Predictions of a model fitted to DFT (not simulated directly):

## NbC (100)–1L-MoSi$_{2}$N$_{4}$ interface
ML-r²SCAN+rVV10 with HSE06 band edges results
remark: this method failed a lab check
n-type SBH: 0.05 eV

## Au (100)–1L-antimonene interface
ML-r²SCAN+rVV10 with HSE06 band edges results
remark: this method failed a lab check
n-type SBH: 0.79 eV

## NbN (100)–1L-GeSe interface
ML-r²SCAN+rVV10 with HSE06 band edges results
remark: this method failed a lab check
n-type SBH: 0.46 eV

## Cu (111)–1L-HfS$_{2}$ interface
ML-r²SCAN+rVV10 with HSE06 band edges results
remark: this method failed a lab check
n-type SBH: 0.25 eV

## ZrSiTe–1L-GeS interface
ML-r²SCAN+rVV10 with HSE06 band edges results
remark: this method failed a lab check
n-type SBH: 1.72 eV

## monolayer ZrS3 on Ti2CCl2
ML-r²SCAN+rVV10 with HSE06 band edges results
remark: this method failed a lab check
n-type SBH: 0.23 eV

## TaC (100)–1L-SnS interface
ML-r²SCAN+rVV10 with HSE06 band edges results
remark: this method failed a lab check
n-type SBH: 0.54 eV

## monolayer PtTe2 on Ru(10-10)
ML-r²SCAN+rVV10 with HSE06 band edges results
remark: this method failed a lab check
n-type SBH: 1.10 eV